Surrogate-model predictions

With ML-HSE06, we obtain for substitutional Pd paired with a Cu interstitial defect in c-silicon an association energy (positive if bound) for (Pd_Si–Cu_i)⁻ from Pd_Si⁻ + Cu_i⁰ of 1.05 eV.

With estimated HSE06, we obtain for an O vacancy defect paired with a Cr interstitial defect in rutile titania an association energy (positive if bound) for (Vac_O–Cr_i)⁺ from Vac_O⁺ + Cr_i⁰ of 0.62 eV.